1. Ba0.5Sr0.5HfO3/BaSnO3 on KTaO3(001): an ML model of a dielectric-dependent hybrid + spin-orbit coupling (remark: this method failed a lab check) valence-band edge of Ba0.5Sr0.5HfO3 above that of BaSnO3 0.20 eV
2. LaAl0.75Lu0.25O3/KNbO3 heterojunction (substrate: LaGaO3(001)): an ML model of a dielectric-dependent hybrid + spin-orbit coupling (remark: this method failed a lab check) valence-band edge of LaAl0.75Lu0.25O3 above that of KNbO3 0.29 eV
3. β-(Al0.75Ga0.25)2O3/β-(In0.125Ga0.875)2O3 heterojunction (substrate: β-Al0.25Ga1.75O3(−201)): an ML model of a dielectric-dependent hybrid + spin-orbit coupling (remark: this method failed a lab check) valence-band edge of β-Al1.5Ga0.5O3 above that of β-In0.25Ga1.75O3 -0.51 eV
4. PbHf0.25Sn0.75O3/BaSnO3 heterojunction (substrate: SrTiO3(001)): an ML model of a dielectric-dependent hybrid + spin-orbit coupling (remark: this method failed a lab check) valence-band edge of PbHf0.25Sn0.75O3 above that of BaSnO3 1.29 eV